## C₁₈H₁₅IO₂S (space group #4)
ML-r2SCAN+rVV10 results
energy offset of the second conduction band from the first: 0.01 eV